* Ca3Er2O5Cl2 [I4/mmm]: ML-HSE06 (remark: 4f levels left out) estimated band gap 5.26 eV
* CaGa2Te4 [I-4], Ga–Ca antisite pair, charge: 0: ML-r2SCAN+rVV10 energy required to interchange two atoms on nearby lattice sites 1.53 eV